Estimates, from a fitted model

Each compound, then its ML-estimated enthalpy of formation from the elements [eV atom⁻¹]
LiP3, -0.35
ordered Li0.75Cs0.25, 0.01
YBe5, -0.19
Cl6K2Si, -1.83
NaHf2, 0.05
Na3MoN3, -0.47
Pr3Al5O12, -3.61
AsH3 (No. 148), 0.13
Al4Ce, -0.39
CeO3Rh, -2.49
Nd2Pd2O7, -2.10
ZrBeN2, -1.56
FFeS, -1.44
Br2O6Sr, -0.82
La2Ho2CoS7, -2.08
BaBrHO4, -1.27